ML-r²SCAN with HSE06's shift predicts that glassy 81.1SiO2–14.3B2O3–4.6CaO (mol%) (remark: a learned potential made the glass; this method failed a lab check) has a predicted Tauc bandgap E_g of 7.77 eV. ML-r²SCAN with HSE06's shift predicts that glassy Ge38As26S36 (remark: a learned potential made the glass; this method failed a lab check) has a predicted Tauc bandgap E_g of 0.93 eV.